Throughout this document, values are a machine-learned model's estimates of what the named functional would produce, not calculations or measurements. Some random noise has been added.

Evaluating the segregation energy (negative when the best interface site is more stable than a site inside the semiconductor) for vanadium at an interstitial site where Os meets Ge(001) (remark: an idealized interface) with surrogate r²SCAN gives -3.5 eV.
Modelling one Na atom in an interstitial position where Ga meets SiGe(110) (remark: an idealized interface) with surrogate r²SCAN, one finds that the segregation energy is about -1.8 eV.
With surrogate r²SCAN, the segregation energy (dopant energy at the best interface site minus that inside the semiconductor) for one Hf atom in an interstitial position placed at the HfRh-on-Si(001) interface (remark: an idealized interface) is -3.31 eV.
In surrogate r²SCAN, the solute segregation energy (energy with the dopant at its preferred interface site less that with it in the semiconductor) associated with the Mn_i defect where Os (hcp) meets SiGe(001) (remark: an idealized interface) is -1.9 eV.
Q: What is the surrogate r²SCAN interfacial segregation energy (energy at the preferred interface site, taking the semiconductor interior as zero) for the Ge_Si substitutional defect at an interface site in the TiPt₃/Si(111) stack (remark: an idealized interface)? A: 0.0 eV.
The surrogate r²SCAN interface segregation energy for NbIr₃ on Ge(110) with one Be atom in place of a host Ge atom at the interface (remark: an idealized interface) is -1.5 eV.
We consider Ti at an interstitial site where Au₂Ga meets Si(110) (remark: an idealized interface), for which the surrogate r²SCAN dopant segregation energy (positive if the dopant prefers the semiconductor interior to every interface site) is -1.05 eV.
At the surrogate r²SCAN level, the best-site segregation energy (interface minus semiconductor interior) for a single B atom replacing Si at the Si(111) face beneath a layer of CoSi (remark: an idealized interface) is -0.41 eV.
For one Cr atom in an interstitial position at the boundary between SiGe(001) and a film of a-La₀.₆Sc₀.₄O₁.₅ (remark: an idealized interface; a learned potential made the glass), surrogate r²SCAN gives the interface segregation energy (lowest-energy interface site minus semiconductor bulk site) as about -0.5 eV.
Turning to a single Sn atom replacing Si at the interface of Ni₃Ge on Si(110) (remark: an idealized interface), the surrogate r²SCAN interfacial segregation energy amounts to -0.48 eV.
